These calculated values have been blurred a little, so none is exact.

With exchange and correlation described by approximate HSE06, the transition level above valence band (-3/-4) for W at the Hf position (WHf) in ferroelectric orthorhombic HfO<sub>2</sub> (remark: some electrons of W_Hf(-4) may be the host's own) is about 5.53 eV.
Approximate r²SCAN predicts the metastable transition level above valence band (+2/+1) for C at the N position neighboring C at the N position (CN–CN) in AlN to be 0.9 eV.
Turning to interstitial O at the Si<sub>0.5</sub>Ge<sub>0.5</sub>/Si(111) interface (sheet concentration of 1.95×10¹⁴ atoms/cm²) (remark: the alloy is an ordered stand-in), the approximate r²SCAN segregation energy (from the interior of Si0.5Ge0.5) amounts to about 0.01 eV.
The transition level above valence band (0/-2) that approximate r²SCAN assigns to F at the O position neighboring Y at the Ge position (FO–YGe) in alpha-quartz GeO<sub>2</sub> is 4.43 eV.
This section concerns the F–vacancy pair moving on the O sublattice in rutile GeO<sub>2</sub> (q = +3) (remark: The guest and the vacancy have formal charges of one sign, so they may repel, and be kept together only by the definition), whose migration barrier (along [0 0 1]) in approximate r²SCAN is 2.05 eV.
Using approximate r²SCAN, we find that the upper bound on the migration barrier (in all three dimensions) for Au migration by the interstitial mechanism in ZrO2 (P21/c, monoclinic, charge -1) (remark: The r2SCAN search in 96 sites also met a path whose top is at only about 1.3 eV) is about 3.2 eV.
Density functional theory with approximate r2SCAN+rVV10 with HSE06 band edges puts the hole barrier from the lower sheet into the upper for 1L-HfS<sub>2</sub>/1L-MoO<sub>3</sub> (remark: unreliable, as it has next to no gap; this method failed a lab check: barrier for holes) at -2.48 eV.
In the approximate r2SCAN+rVV10 with HSE06 band edges description of LaOCl on InSe, the electron barrier from the lower sheet into the upper is 1.79 eV.
Checked the approximate HSE06 segregation energy (from the interior of Al0.5Ga0.5As) for Cu as an interstitial at the interface of Al0.5Ga0.5As on GaAs(001) (1.56×10¹⁴ per cm²) and got 0.04 eV.
Within the approximate r²SCAN approximation, the solute-vacancy binding energy (positive if they attract) for In migration by the vacancy mechanism in Ru (P63/mmc, hcp, on Ru's site, paired with a vacancy of Ru) takes the value 0.6 eV.
With approximate HSE06, the binding energy (positive if they attract) (between neutral defects) for C at the O position neighboring Sn at the Ga position (CO–SnGa) in monoclinic Ga<sub>2</sub>O<sub>3</sub> is about 1.36 eV.
For As on B's site next to Si on B's site in cubic BAs (F-43m), we find the approximate r²SCAN lowest energy found relative to the nearest pair (charge +3, 4.78 Å apart) to be -0.17 eV.
Note that the approximate r²SCAN energy relative to the main interface site (in place of Al, in the interior of AlN) for interfacial In occupying Al or Ga lattice sites in the AlN/GaN(0001) heterostructure (sheet concentration of 2.85×10¹⁴ atoms/cm²) is about 0.0 eV.
For Sn in place of Ge or Si at the interface of Si0.5Ge0.5 on Ge(001) (0.78×10¹⁴ per cm²) (remark: the alloy is an ordered stand-in), approximate r²SCAN gives the segregation energy (from the interior of Ge) as 0.01 eV.
As for the CdS<sub>1−x</sub>Se<sub>x</sub> (x = 0.8125)/InP<sub>1−x</sub>Sb<sub>x</sub> (x = 0.125) heterojunction, pseudomorphic on InP<sub>0.875</sub>Sb<sub>0.125</sub>(110) (remark: this method failed a lab check: barrier for electrons), the electron barrier from the first layer into the second with approximate HSE06 + spin-orbit coupling comes out at 0.04 eV.
